Estimates, from a fitted model

Columns: ML-estimated elastic constant C44 [GPa]; ML-estimated volume per atom [Å^3]; ML-estimated elastic modulus E [gigapascals]
HfAs2 63 18.55 179
Ti0.4Ni1.6 100 11.59 231
Co3Al2(GeO4)3 (space group Ia-3d) 100 9.95 227
Ni0.66Zn0.34 90 11.73 178
SrV2Si6B4 130 12.53 298
Sb5Te2Mo3 75 22.6 153
Eu3Mn3Cr2CuO10 62 12.40 148
Ba2Ga2Fe9O18 47 13.32 116
Ti0.44V0.56 40 15.46 87
Gd1.8Dy0.2C2.931 49 14.64 154
TmOs3 90 16.39 245
Zr0.75V0.25C0.94 170 12.21 409
Nd0.9Y0.1 18 33.8 42.6